Properties predicted by machine learning for possibly hypothetical materials (not calculations):

- Fe–Co–Al–Zr glass (51 at.% Fe, 26 at.% Co, 12 at.% Al and 11 at.% Zr): ML-r²SCAN (remark: a learned potential made the glass; the modulus is about 15% above a fully relaxed glass's) Young's modulus 135 GPa
- amorphous tellurium germanium oxide (Te$_{0.7}$Ge$_{0.3}$O$_2$): ML-r²SCAN+rVV10 (remark: a learned potential made the glass) Young's modulus 49.1 GPa
- amorphous Ge–Se–S (7 at.% Ge, 83 at.% Se and 10 at.% S): ML-r²SCAN+rVV10 (remark: a learned potential made the glass) Young's modulus 11.6 GPa
- amorphous La77Ge15Si8 oxynitride with 25% N: ML-r²SCAN+rVV10 (remark: a learned potential made the glass) Young's modulus 78 GPa
- amorphous Bi48Ba44Lu8 oxide: ML-r²SCAN+rVV10 (remark: a learned potential made the glass) Young's modulus 35.7 GPa
- amorphous Si–Sb–Se (4 at.% Si, 16 at.% Sb and 80 at.% Se): ML-r²SCAN+rVV10 (remark: a learned potential made the glass) Young's modulus 14.9 GPa
- Fe–W–Si glass (55 at.% Fe, 5 at.% W and 40 at.% Si): ML-r²SCAN (remark: a learned potential made the glass; the modulus is about 15% above a fully relaxed glass's) Young's modulus 176 GPa
- amorphous Mo71Bi29 oxide: ML-r²SCAN+rVV10 (remark: a learned potential made the glass) Young's modulus 41.9 GPa
- amorphous HfSiSrZrO$_x$ (Hf:Si:Sr:Zr = 51:29:14:6): ML-r²SCAN+rVV10 (remark: a learned potential made the glass) Young's modulus 101 GPa
- Co–Hf–Cr–B glass (64 at.% Co, 9 at.% Hf, 4 at.% Cr and 23 at.% B): ML-r²SCAN (remark: a learned potential made the glass; the modulus is about 15% above a fully relaxed glass's) Young's modulus 181 GPa
- amorphous Al46Ca40Si14 oxide: ML-r²SCAN+rVV10 (remark: a learned potential made the glass) Young's modulus 90 GPa
- amorphous Sb–Se (63 at.% Sb and 37 at.% Se): ML-r²SCAN+rVV10 (remark: a learned potential made the glass) Young's modulus 25.8 GPa
- amorphous Co70Zr16Al7Si7: ML-r²SCAN (remark: a learned potential made the glass; the modulus is about 15% above a fully relaxed glass's) Young's modulus 142 GPa
- amorphous Ta79Ni15B6 oxide: ML-r²SCAN+rVV10 (remark: a learned potential made the glass) Young's modulus 92 GPa
- amorphous Si87Fe13 oxide: ML-r²SCAN+rVV10 (remark: a learned potential made the glass) Young's modulus 66 GPa
- amorphous Se45As20Te35: ML-r²SCAN+rVV10 (remark: a learned potential made the glass) Young's modulus 16.2 GPa
- amorphous lanthanum boron oxide (La$_{0.82}$B$_{0.18}$O$_{1.5}$): ML-r²SCAN+rVV10 (remark: a learned potential made the glass) Young's modulus 76 GPa
- amorphous ZnGaAlInO$_x$ (Zn:Ga:Al:In = 50:32:10:8): ML-r²SCAN+rVV10 (remark: a learned potential made the glass) Young's modulus 100 GPa
- amorphous Ta55Bi28Al17 oxide: ML-r²SCAN+rVV10 (remark: a learned potential made the glass) Young's modulus 79 GPa
- amorphous TeSiTiLuO$_x$ (Te:Si:Ti:Lu = 42:35:12:11): ML-r²SCAN+rVV10 (remark: a learned potential made the glass) Young's modulus 59 GPa
- amorphous Ga–Te–Se (10 at.% Ga, 67 at.% Te and 23 at.% Se): ML-r²SCAN+rVV10 (remark: a learned potential made the glass) Young's modulus 20.0 GPa
- amorphous SiLaNaO$_x$ (Si:La:Na = 59:23:18): ML-r²SCAN+rVV10 (remark: a learned potential made the glass) Young's modulus 64 GPa
- amorphous B$_{0.095}$C$_{0.905}$:H (5 at.% H, 2.801 g/cm3): ML-r²SCAN+rVV10 (remark: a learned potential made the glass) Young's modulus 535 GPa
- amorphous ScCaO$_x$ (Sc:Ca = 52:48): ML-r²SCAN+rVV10 (remark: a learned potential made the glass) Young's modulus 98 GPa